Calculated results with some random noise added

bixbyite In2O3, pair made of Mg replacing In and N replacing O by approximate HSE06 hybrid DFT → charge-state transition level (−/+) referenced to the VBM 2.36 eV
HfO2 in Pca21, Sc on Hf's site by approximate HSE06 hybrid DFT → acceptor ionization energy (−/0) 0.36 eV
4H-SiC in No. 186, pair made of F replacing C and Ge replacing Si by approximate HSE06 hybrid DFT → acceptor ionization energy (−/0) 2.91 eV
α-Al2O3 in No. 167, pair made of Zn replacing Al and a missing Al atom by approximate HSE06 hybrid DFT (remark: Zn_Al–v_Al(+2) can rearrange into a lower defect; Zn_Al–v_Al(+1) can rearrange into a lower defect; Zn_Al–v_Al can rearrange into a lower defect) → charge-state transition level (+/2+) referenced to the VBM 0.28 eV